Learned estimates of DFT results for possibly hypothetical materials (not simulated directly).

ML-r2SCAN+rVV10 gives KAu3GeS4 (#61) a direction-averaged phonon thermal conductivity of the isotopically pure crystal at room temperature from the Boltzmann transport equation with r2SCAN of 0.62 W m-1 K-1.

ML-r2SCAN+rVV10 predicts that Th2Se2S5 (#31) has a valence-band hole effective mass of 0.86 m₀.

ML-r2SCAN+U predicts that the nickel chromium titanium oxide Ni2Cr2Ti2O9 (#165) has an elastic shear modulus of 101 GPa.

ML-HSE06 gives a (31-1)-oriented surface of magnesium manganese oxide Mg2Mn3O8 (#12) (from the bulk band edges) an ionisation energy of 8.25 eV.

an ML model of a dielectric-dependent hybrid + spin-orbit coupling predicts that the interface of KTaO3 with Sr0.5Ba0.5TiO3 (substrate: Ba0.5Sr0.5ZrO3(001)) (remark: this method failed a lab check) has a valence band offset ΔE_v (positive if lower in Ba0.5Sr0.5TiO3) of -0.25 eV.

ML-HSE06 predicts that Ni(C2Rb8N2)(C2O4) (#12) has a high-frequency relative permittivity of 2.79.

ML-vdW-DF-cx predicts that Hf4ScSi3As5 (#164) has an estimated bandgap energy of 0.00 eV.

ML-r2SCAN gives calcium disulphide (#136) an average electron effective mass of 0.67 m₀.

ML-r2SCAN gives a neutral N vacancy in MnTa4N5 (I4/m) (N-rich) an energy of formation of 1.71 eV.

ML-HSE06 gives amorphous Mg67Sb33 oxide (remark: a learned potential made the glass) an estimated band gap including tail states of 4.05 eV.

an ML model of a learned potential gives amorphous Si87Sr13 oxide a density of 2.50 g/cm^3.

ML-HSE06 + spin-orbit coupling gives the interface of Cd0.4375Zn0.5625Se with Al0.8125Ga0.1875As0.4375Sb0.5625 (substrate: Zn0.625Cd0.375Se(001)) (remark: this method failed a lab check) a valence band offset ΔE_v (positive if lower in Al0.8125Ga0.1875As0.4375Sb0.5625) of -1.16 eV.

ML-r2SCAN with HSE06 band edges predicts that the WIr3–In2AsP(001) interface (remark: this method failed a lab check) has a Schottky barrier to the conduction band of 0.02 eV.

ML-r2SCAN gives intermetallic YCuZn4 (#187) a resistivity ρ at 300 K of 16.6 uOhm cm.

ML-r2SCAN predicts that the Ti5Ge3–c-BN(001) interface has an interface energy E_int of 3.05 J/m².

ML-r2SCAN, quasi-harmonic to first order gives Cs2HgCaF6 (Fm-3m) a r²SCAN orientation-averaged coefficient of linear thermal expansion at room temperature of 16.2 10⁻⁶/K.

ML-r2SCAN predicts that amorphous germanium aluminum oxide (Ge0.8Al0.2O1.9) (remark: a learned potential made the glass) has a per-atom formation energy of -2.28 eV/atom.

ML-r2SCAN with HSE06 band edges gives Ge on Ba's site in Ba2Ge7O16 (P41212) (remark: further charges may be stable) a charge-state transition level (+1/0) referenced to the VBM of 1.77 eV.

ML-r2SCAN gives intermetallic In4GaSn (#123) an elastic shear modulus of 7.0 GPa.

ML-HSE06 gives amorphous aluminum titanium silicon oxide (Ti/(Al+Ti+Si) = 0.24, Si/(Al+Ti+Si) = 0.22) (remark: a learned potential made the glass) an estimated band gap including tail states of 4.43 eV.

ML-r2SCAN+rVV10 predicts that a film of Au(100) [Fm-3m] on CaO(100) [Fm-3m] (remark: this method failed a lab check) has a W_sep of 0.87 J/m².

ML-r2SCAN predicts that a dilute Pt solute in Sn (I41/amd) has a heat of solution ΔH_sol from the pure element of -0.53 eV.

ML-r2SCAN on a learned potential's paths gives vacancy-mediated oxygen self-diffusion in Ca8O7(O2) (#71) (ion charge: -2, path: the easiest) a migration barrier of 1.38 eV.

ML-r2SCAN gives a-HfO2 with a SnV overlayer (remark: a learned potential made the glass) an ideal work of separation with unrelaxed surfaces of 0.70 J/m².

ML-r2SCAN+rVV10 with HSE06 band edges predicts that a MgAl2O4(100) [Fd-3m]/Ba3Nb2O8(0001) [R-3m] junction has a valence band offset ΔE_v (positive if lower in Ba3Nb2O8) of -0.42 eV.

ML-HSE06 predicts that a-LaSiON (24.6 at.% La, 13.8 at.% Si, 55.4 at.% O and 6.2 at.% N) (remark: a learned potential made the glass) has an estimated band gap including tail states of 4.64 eV.

ML-HSE06 gives the iron ruthenium fluoride Fe2RuF8 (#12) an estimated bandgap energy of 1.73 eV.

ML-HSE06 predicts that MgRu3Os3Al2Si7 (#2) has an estimated bandgap energy of 0.86 eV.

ML-HSE06 + spin-orbit coupling gives the interface of Ga0.3125In0.6875As with Al0.4375In0.5625As (substrate: Zn0.625Cd0.375Se(001)) (remark: this method failed a lab check) a conduction band offset ΔE_c (positive if lower in In0.6875Ga0.3125As) of 0.55 eV.

ML-r2SCAN+rVV10 predicts that Ta-terminated Ta2N(10−11) with a Pd(001) overlayer (remark: this method failed a lab check) has a W_sep of 5.42 J/m².

ML-r2SCAN+rVV10 predicts that Mo3Te2Se4(001) surface (#8) has a surface energy σ of 0.17 J/m².

ML-r2SCAN+rVV10 gives TiAt2 (P-3m1) a heat of formation of -0.67 eV/atom.